Machine-learning estimates, not calculations

At the surrogate HSE06 level, the carbon–tantalum complex (C_B–Ta_B) in h-BN shows an E_bind (C_B^{•} + Ta_B^{×} -> (C_B-Ta_B)^{•}, positive = bound) of 0.83 eV. According to ML-HSE06, the niobium–phosphorus complex (Nb_Zn–P_O) in ZnO has an E_bind (p-type limit, EF = Ev, positive = bound) of -1.02 eV. According to ML-HSE06, the cobalt–oxygen complex (Co_i–O_i) in sapphire (Al2O3) (remark: shallow levels aren't counted) has a (0/-) acceptor level above the valence band of 4.43 eV. At the ML-HSE06 level, the silver–copper complex (Ag_Si–Cu_i) in Si (remark: shallow levels aren't counted) shows a (+/0) donor level above the valence band of 0.41 eV. According to surrogate HSE06, the silver–nitrogen complex (Ag_Hf–N_i) in monoclinic HfO2 (remark: shallow levels aren't counted) has a (0/-) acceptor level below the conduction band of 3.57 eV. According to surrogate HSE06, the carbon–fluorine complex (C_O–F_i) in α-quartz GeO2 has an E_bind (C_O^{•} + F_i′ -> (C_O-F_i)^{×}, positive = bound) of 2.94 eV. At the surrogate HSE06 level, As on C's site next to Na on C's site in C in Fd-3m shows an E_bind (p-type limit, EF = Ev, positive = bound) of 1.11 eV. At the surrogate HSE06 level, the iron–hafnium complex (Fe_Zr–Hf_Zr) in baddeleyite (ZrO2) shows an E_bind (n-type limit, EF = Ec, positive = bound) of 0.02 eV. According to ML-HSE06, Mg on Ga's site next to Y on Ga's site in beta-Ga2O3 in C2/m (remark: shallow levels aren't counted) has a (+/0) donor level above the valence band of 0.53 eV. At the estimated HSE06 level, B on C's site next to Zn on Si's site in 4H-SiC in P63mc (remark: shallow levels aren't counted) shows a (+/0) donor level above the valence band of 0.28 eV. At the ML-HSE06 level, Re on Ga's site next to Si on As's site in zinc-blende GaAs in F-43m shows an E_bind (Re_Ga^{×} + Si_As′ -> (Re_Ga-Si_As)′, positive = bound) of 0.2 eV. At the estimated HSE06 level, the lithium–sodium complex (Li_Al–Na_Al) in rhombohedral LaAlO3 in R-3c, no. 167 (remark: shallow levels aren't counted) shows a (3-/4-) transition level above the valence band of 1.58 eV.